Surrogate-model predictions

Calculations on rock-salt lanthanum bismuthide (100)/vacancy-ordered double perovskite cesium zirconium chloride (100) with ML-predicted r²SCAN+rVV10 (remark: this method failed a lab check: work of separation) yield a work of separation of 0.2 J m⁻². Calculations on cubic HfRu (110)/orthorhombic perovskite sodium magnesium fluoride (001) with ML-predicted r²SCAN+rVV10 (remark: this method failed a lab check: work of separation) yield a work of separation of 1.2 J m⁻². Calculations on Pm-3m YbIn(111) on P-3m1 Ni2In3(10-10) with ML-predicted r²SCAN+rVV10 yield a work of separation of 2.5 J m⁻². With ML-predicted r²SCAN+rVV10, we obtain for hexagonal Ti2GaC (0001)/tetragonal magnesium fluoride (101) (remark: this method failed a lab check: work of separation) a work of separation of 1.5 J m⁻². With ML-predicted r²SCAN+rVV10, we obtain for cubic MgAu (100)/monoclinic magnesium tungstate (11-1) (remark: this method failed a lab check: work of separation) a work of separation of 1.4 J m⁻². With ML-predicted r²SCAN+rVV10, we obtain for cubic beryllium selenide (110)/pyrochlore lutetium stannate (110) a work of separation of 1.2 J m⁻². With ML-predicted r²SCAN+rVV10, we obtain for rutile iridium oxide (100)/monoclinic barium bismuthate (010) (remark: this method failed a lab check: work of separation) a work of separation of 2.2 J m⁻². Calculations on palmierite-type strontium orthovanadate (0001)/hexagonal aluminum nitride (11-20) with ML-predicted r²SCAN+rVV10 yield a work of separation of 1.3 J m⁻². Calculations on P63/mmc Mg(0001) on P63/mmc Zr2N2S(0001) with ML-predicted r²SCAN+rVV10 (remark: this method failed a lab check: work of separation) yield a work of separation of 1 J m⁻². With ML-predicted r²SCAN+rVV10, we obtain for tetragonal titanium trialuminide (101)/rhombohedral gallium oxide (0001) (remark: this method failed a lab check: work of separation) a work of separation of 2.3 J m⁻². With ML-predicted r²SCAN+rVV10, we obtain for hexagonal AuSn (10-10)/tetragonal titanium trialuminide (101) a work of separation of 2.4 J m⁻². With ML-predicted r²SCAN+rVV10, we obtain for C15 HfMo2 (110)/orthorhombic Ba2ZnBi2 (010) (remark: this method failed a lab check: work of separation) a work of separation of 1.5 J m⁻². Calculations on hexagonal gallium nitride (10-10)/hexagonal boron nitride (0001) with ML-predicted r²SCAN+rVV10 yield a work of separation of 0.4 J m⁻². With ML-predicted r²SCAN+rVV10, we obtain for cubic boron phosphide (110)/cubic SiC2N4 (100) a work of separation of 1 J m⁻². Calculations on bcc cesium (110)/columbite calcium metaniobate (010) with ML-predicted r²SCAN+rVV10 (remark: this method failed a lab check: work of separation) yield a work of separation of 0.9 J m⁻². With ML-predicted r²SCAN+rVV10, we obtain for hexagonal niobium diboride (0001)/L12 VRh3 (111) a work of separation of 5.6 J m⁻². Calculations on hexagonal Ta2GaC (0001)/zinc-blende beryllium telluride (111)B with ML-predicted r²SCAN+rVV10 (remark: this method failed a lab check: work of separation) yield a work of separation of 2.1 J m⁻². Calculations on F-43m AlSb(110) on Pa-3 RuTe2(110) with ML-predicted r²SCAN+rVV10 yield a work of separation of 1.2 J m⁻². Calculations on P4/mmm FePt(001) on C2/c Ta6S(001) with ML-predicted r²SCAN+rVV10 yield a work of separation of 4.8 J m⁻². With ML-predicted r²SCAN+rVV10, we obtain for P-3m1 Ta2C(10-10) on Pbcn Mo2C(010) a work of separation of 5.5 J m⁻². With ML-predicted r²SCAN+rVV10, we obtain for cubic lithium sulfide (110)/tetragonal PZT 50/50 (110) [perovskite (100)] a work of separation of 0.9 J m⁻². With ML-predicted r²SCAN+rVV10, we obtain for rhombohedral barium hexafluorostannate (11-20)/rhombohedral Ba3W2O9 (11-20) a work of separation of 0.4 J m⁻². With ML-predicted r²SCAN+rVV10, we obtain for orthorhombic CaAg (010)/tetragonal lanthanum oxyfluoride (101) (remark: this method failed a lab check: work of separation) a work of separation of 0.7 J m⁻². With ML-predicted r²SCAN+rVV10, we obtain for hexagonal Y5Ge3 (0001)/rhombohedral PdCoO2 (0001) a work of separation of 4.8 J m⁻². With ML-predicted r²SCAN+rVV10, we obtain for monoclinic Ir4Si5 (001)/indium monoselenide (0001) [P-6m2] (remark: this method failed a lab check: work of separation) a work of separation of 0.7 J m⁻². Calculations on B2 HoRh (111)/trigonal silica (01-11) with ML-predicted r²SCAN+rVV10 (remark: this method failed a lab check: work of separation) yield a work of separation of 2.5 J m⁻². Calculations on monoclinic zirconium tritelluride (001)/rock-salt thorium monophosphide (100) with ML-predicted r²SCAN+rVV10 yield a work of separation of 1 J m⁻². Calculations on magnesium (0001)/silica (110) (rutile structure) with ML-predicted r²SCAN+rVV10 (remark: this method failed a lab check: a work of adhesion's change between two substrates) yield a work of separation of 1 J m⁻². With ML-predicted r²SCAN+rVV10, we obtain for magnesium (0001)/yttrium fluoride (111) (β-YF3 structure) (remark: this method failed a lab check: a work of adhesion's change between two substrates) a work of separation of 0.5 J m⁻². With ML-predicted r²SCAN+rVV10, we obtain for hexagonal nickel antimonide (0001)/cubic germanium (100) (remark: this method failed a lab check: work of separation) a work of separation of 2.8 J m⁻². With ML-predicted r²SCAN+rVV10, we obtain for cubic ZrMo2 (110)/cubic barium fluoride (110) (remark: this method failed a lab check: work of separation) a work of separation of 1.3 J m⁻². Calculations on tantalum (110)/B-terminated titanium diboride (0001) (aluminium diboride structure) with ML-predicted r²SCAN+rVV10 (remark: this method has passed no lab check, and failed one on pairs that react) yield a work of separation of 7.4 J m⁻².